Crystal & Space group & System & Functional & Remark & Result \\
\hline
Cu(111) [Fm$\bar{3}$m]/ScAlN$_2$(100) [Pmc2$_1$] [wurtzite (11-20)] junction & - & - & ML-r2SCAN+rVV10 & this method failed a lab check & work of separation (WoS) 1.90 J/m^2 \\
amorphous Sb-Pb-In (27 at.% Pb and 24 at.% In, balance Sb) & - & - & ML-r2SCAN+rVV10 & a learned potential made the glass & mass per unit volume 7.13 g/cm³ \\
amorphous zirconium strontium oxide (Sr/(Zr+Sr) = 0.35) & - & - & ML-r2SCAN+rVV10 & a learned potential made the glass & formation energy -3.55 eV per atom \\
Pd$_4$O & #114 & - & ML-r2SCAN+rVV10 & - & modulus of rigidity (G) 41.5 GPa \\
Sr2CuPuO6 & I4/m & - & ML-DFT-r2SCAN & - & ΔH$_f$ -2.62 eV per atom \\
C12H8Br2CoN4 & P-1 & (001) surface & ML-r2SCAN+rVV10 & - & surface formation energy 0.12 J/m^2 \\
cesium antimony bromide & #164 & - & ML-HSEsol & - & ΔH$_f$ -1.27 eV per atom \\
amorphous C61Sr39 oxide & - & - & ML-r2SCAN+rVV10 & a learned potential made the glass & mass per unit volume 3.81 g/cm³ \\
BaTm$_2$Se$_4$ (111) surface & #10 & - & an ML model of the study of adsorption in HSE06 (starting from r2SCAN's structures) & - & HSE06 ΔE$_{ads}$(O) 1.06 eV \\
KSr$_4$P$_2$I$_3$ & #71 & evaluated at temperature T = 300 K & ML-DFT-r2SCAN & - & phonon thermal conductivity of the isotopically pure crystal 1.06 W/m·K \\
TlNbO2F2 & Pccm & - & ML-r2SCAN+rVV10 & without LO-TO splitting & highest Γ-point phonon frequency 911 1/cm \\
lead thiosilicate & #14 & - & ML-DFT-r2SCAN & - & static dielectric constant κ 29.2 \\
Nb$_6$C$_5$ on a Si(111) substrate, with interfacial S & - & - & ML-DFT-r2SCAN & - & specific interface energy γ$_i$ 0.76 J/m^2 \\
Pt(001) on top of GeO$_2$(110) (rutile structure) & - & - & ML-r2SCAN+rVV10 with HSE06 band edges & - & electron injection barrier 1.05 eV \\
Be$_2$P$_2$Se$_6$ & #148 & - & ML-r2SCAN+rVV10 & - & bulk elastic modulus 30.0 GPa \\
Mg3CdTe4 & P-43m & Cu on Mg's site & ML-r2SCAN+rVV10 with HSE06 band edges & further charges may be stable & (0/-) level relative to the valence band maximum 0.93 eV \\
CsSc$_2$TaO$_6$ (01$\bar{1}$2) surface & #148 & - & ML-DFT-r2SCAN & - & VBM depth below vacuum 5.41 eV \\
magnesium titanate & #148 & native titanium interstitial, under the most favorable growth conditions for the defect & ML-r2SCAN with HSE06 band edges & further charges may be stable & energy of defect formation with the Fermi level at the gap centre -1.94 eV \\
Cu$_2$InAlTe$_4$ & #82 & missing aluminum atom & ML-r2SCAN+rVV10 with HSE06 band edges & further charges may be stable & (0/-) level relative to the valence band maximum 0.10 eV \\
Gd$_2$Cr$_3$O$_{12}$ (100) surface & #32 & from the bulk band edges & ML-DFT-HSE06 & - & VBM depth below vacuum 9.12 eV \\
interface of Al$_x$Ga$_{1-x}$Sb (x = 0.3125) with In$_{0.0625}$Al$_{0.4375}$Ga$_{0.5}$As$_{0.5}$Sb$_{0.5}$, coherently strained to (001)-oriented AlSb & - & - & ML-HSE06 with spin–orbit coupling & this method failed a lab check & valence band offset ΔE$_v$ (positive if lower in In$_{0.0625}$Al$_{0.4375}$Ga$_{0.5}$As$_{0.5}$Sb$_{0.5}$) 0.15 eV \\
Sc$_3$AsN & #63 & - & ML-DFT-r2SCAN & - & bulk elastic modulus 121 GPa \\
Mg$_2$Cd$_3$Cu$_6$HgS$_{12}$ & #186 & - & ML-DFT-r2SCAN & - & predicted energy band gap 0.00 eV \\
amorphous Se-As-Ge-Sb (34 at.% As, 15 at.% Ge and 6 at.% Sb, balance Se) & - & - & ML-r2SCAN+D3 & a learned potential made the glass & predicted E$_{gap}$ (excl. tail states) 1.54 eV \\